Estimated by a model fitted to DFT

V2GaC (0001) (P63/mmc)/Co (10-11) (P63/mmc)
functional: ML-r²SCAN+rVV10
work of separation: 5.24 J/m²